Estimates for ideal, clean interfaces

- Fm-3m LaMg3(100) on P63/mmc Ta4AlC3(0001): ML-predicted r2SCAN+rVV10 work of separation 2.43 J/m²
- dimolybdenum nitride (101) [I4_1/amd] on gallium selenide (0001) [P-6m2]: ML-predicted r2SCAN+rVV10 (remark: this method failed a lab check: work of separation) work of separation 1.34 J/m²
- barium triselenide (100) [P-42_1m] on tellurium trioxide (0001) [R-3c]: ML-predicted r2SCAN+rVV10 work of separation 1.83 J/m²
- trinickel phosphide (101) [I-4] on silver (111) [Fm-3m]: ML-predicted r2SCAN+rVV10 work of separation 2.22 J/m²